These calculated values have been blurred a little, so none is exact

alpha-Al2O3 (R-3c), C at an O site next to N in place of one O atom by approximate HSE06 => charge-conserving binding energy for C_O(0) + N_O(-1) → C_O–N_O(-1) 0.78 eV
HfO2 (Pca21), nearest-neighbor pair of Ta replacing a Hf atom and Mg replacing a Hf atom by approximate HSE06 (remark: the host may rearrange around Mg_Hf–Ta_Hf(+2); the host may rearrange around Mg_Hf–Ta_Hf(+1); a lower state of Mg_Hf–Ta_Hf(+2) may be missing) => location of ε(+2/+1) above the valence band edge 0.8 eV
Si-I, interstitial O adjacent to the H interstitial by approximate HSE06 => binding energy with the Fermi level at mid-gap 0 eV
HfZrO4 (Pc), N-on-O substitution paired with the Mg_Hf substitutional defect at nearest-neighbour distance, an ordered alloy by approximate HSE06 (remark: the host may rearrange around N_O(+5); N_O(+5) may not be converged) => binding energy (positive if they attract) (Mg_Hf(-2) + N_O(+5) → Mg_Hf–N_O(+3)) 3.13 eV
4H-SiC (P63mc), missing C atom by approximate HSE06 => ε(-1/-2) referenced to the valence band edge 2.43 eV
β-Ga2O3 (C2/m), complex of Ca substituting for Ga and Li at a Ga site by approximate HSE06 => energy lowering upon pairing, Ca_Ga(-1) + Li_Ga(-1) → Ca_Ga–Li_Ga(-2) 0.41 eV
monoclinic ZrO2, complex of Sr in place of one Zr atom and a H_i interstitial by approximate HSE06 (remark: the host may rearrange around Sr_Zr–H_i(+2); a lower state of Sr_Zr–H_i(+2) may be missing; the host may rearrange around Sr_Zr(0)) => binding energy (positive if they attract) (Sr_Zr(0) + H_i(+1) + h⁺ → Sr_Zr–H_i(+2)) 0.55 eV